Estimates, from a fitted model

For each compound: ML-estimated coefficient of thermal conductivity [W/(m K)]; ML-estimated indentation hardness [GPa]; ML-estimated bulk modulus K [gigapascals]; ML-estimated formation enthalpy [eV/atom]
Al2Fe: 9.2, 6.7, 134, -0.30
VCoSn: 11.2, 5.9, 136, -0.21
Dy2S7Si2: 1.46, 3.19, 53, -1.5
CaEr2Se4: 1.87, 2.57, 59, -2.1
RbTe2Tl3: 0.460, 0.69, 17.9, -0.52
PrRbTe3Zn: 0.80, 1.37, 20.6, -1.2
CoSTe: 6.9, 5.4, 87, -0.39
P-3m1 Ti1.007S1.3Te0.7: 3.65, 1.62, 36.4, -1.2
CsNa2CeAs2: 1.01, 2.21, 26.6, -0.9
MgSnP2: 7.8, 4.84, 63, -0.42
Nd2.99Dy0.01Ga5O12: 6.6, 12.7, 166, -2.9
ZnSnP1.05As0.95: 3.81, 5.6, 66, -0.28
AlCo3La3O12Sm: 2.38, 9.8, 163, -2.9
GaMg3Sb3: 2.25, 2.18, 39.9, -0.36
Pb0.7Sn0.3S: 0.69, 0.70, 44.2, -0.50
Cd0.97Zn0.03Te: 3.52, 0.65, 41.4, -0.51